Machine-learning estimates, not calculations

Within surrogate HSE06, a complex of a beryllium-on-carbon substitution and a gallium-on-silicon substitution (Be_C–Ga_Si) in 4H-SiC (remark: shallow levels aren't counted) is found to have a transition level ε(-2/-3) measured from the VBM of 2.77 eV.
Within ML-estimated HSE06, a complex of a beryllium-on-hafnium substitution and an oxygen self-interstitial (Be_Hf–Oᵢ) in m-HfO₂ is found to have a binding energy of the complex (positive if bound) for neutral defects of 1.93 eV.